At the ML-r2SCAN level, triclinic C6H16O4SSn (space group P-1, triclinic) shows an electronic permittivity by r2SCAN of 2.50.

According to ML-r2SCAN, amorphous La0.88Ti0.12O1.38N0.12 (remark: a learned potential made the glass) has a static dielectric constant of 26.5.

According to ML-r2SCAN, orthorhombic NaVN2 (space group Pna2_1, orthorhombic) has a hole mass of 1.63 m_e.

At the ML-RPBE level, a (111)-oriented surface of cubic La2V2O7 (space group Fd-3m, cubic) shows an adsorption energy of O by RPBE of -0.04 eV.

At the ML-r2SCAN level, a neutral vacancy on the silver sublattice in cubic GaRh4Ag3 (space group Im-3m, cubic) (Ag-rich conditions) shows a formation energy of 0.93 eV.

According to ML-r²SCAN+rVV10, rock salt-structured VN (001) with an Au (001) overlayer (remark: this method failed a lab check) has a work of separation of 1.57 J/m².

At the ML-r2SCAN level, a (20-1)-oriented surface of monoclinic La2RuAg (space group P2/m, monoclinic) shows an adsorption energy of O by r2SCAN of -2.36 eV.

According to ML-r²SCAN+rVV10 with HSE06 band edges, the Re (0001)–single-layer GeS interface (remark: this method failed a lab check) has an electron barrier of 0.96 eV.

At the ML-r²SCAN with HSE06 band edges level, Cr on AlN(0001) (remark: this method failed a lab check) shows an electron barrier of 2.93 eV.

According to ML-r²SCAN+U+rVV10 and HSE06, trigonal SrMgMn4S8O8 (space group P-3, trigonal) has an electronic permittivity of 4.55.

According to ML-r2SCAN, orthorhombic Nb15O37 (space group Fmmm, orthorhombic) has a formation energy of -2.87 eV/atom.

At the ML-r2SCAN level, the WB/AlGaN2 (000-1) interface shows an interface energy of 2.06 J/m².